Pm-3m Sc3InN(111) on Fd-3m Ge(100)
functional: ML-r2SCAN+rVV10
remark: this method failed a lab check
work of separation W$_{sep}$: 2.68 J/m^2

Th$_{2}$CBr$_{2}$ (R$\bar{3}$m)
functional: ML-r2SCAN+rVV10
estimated VBM–CBM gap: 0.00 eV

(10$\bar{1}$0)-oriented RuSi$_{3}$B$_{4}$C$_{3}$ surface (P3m1)
functional: ML-r²SCAN
surface energy: 2.42 J/m^2

MnNb$_{2}$O$_{6}$ (P2$_{1}$/c)
functional: ML-r2SCAN, averaged at 300 K, over all directions
direction-averaged hole mass: 12.8 m₀